ML-r2SCAN+rVV10 with HSE06 band edges gives a SnO (001)/InS (010) heterostructure a valence-band offset (SnO minus InS) of 1.20 eV.
ML-r2SCAN+rVV10 with HSE06 band edges gives a Cu$_2$HgGeS$_4$ (110)/AlAs (110) heterostructure a valence-band offset (Cu$_2$HgGeS$_4$ minus AlAs) of -0.09 eV.